Formula & Space group & Case & Method & Remark & Result \\
\hline
Ca3Tl3V2S5 & R3 & - & ML-r2SCAN+rVV10 & - & formation energy per atom -1.4 eV atom⁻¹ \\
(512) Fe$_{5}$Ti$_{13}$Ge$_{2}$ surface & Immm & - & ML-r2SCAN & - & WF 3.8 eV \\
CaFe6Co10Si4Ge & Cm & (31-3) surface & ML-r2SCAN & - & specific surface energy 2.0 J/m^2 \\
(0001) HfSi$_{2}$N$_{4}$ surface & P-3m1 & - & ML-r2SCAN & - & ionisation energy 6.6 eV \\
BiCrMo2O8 & No. 1 & - & ML-r2SCAN & - & effective mass (holes) 4 mₑ \\
CsMg$_{3}$Cr$_{3}$Co$_{6}$P$_{6}$O$_{32}$ & P-1 & - & ML-r2SCAN+U & - & formation energy per atom -2.3 eV atom⁻¹ \\
BaCaSc2B4Rh2O14 & P-1 & Si on B's site, in the growth that favours it most & ML-r2SCAN with HSE06 band edges & further charges may be stable & midgap formation energy 1.7 eV \\
VReS4 & Pbcm & S on Re's site & ML-r2SCAN+rVV10 with HSE06 band edges & further charges may be stable & donor level (0/+) above E$_{v}$ 0.2 eV \\